Surrogate-model predictions

{"formula": "TiSb₂(101) (I4/mcm)/MnIr(112) (P4/mmm)", "xc": "ML-estimated r2SCAN+rVV10", "work of separation per unit area [J m⁻²]": 2.9}
{"formula": "RuSe₂(100) (Pa3̄)/CdSnP₂(100) (I4̄2d)", "xc": "ML-estimated r2SCAN+rVV10", "work of separation per unit area [J m⁻²]": 1.2}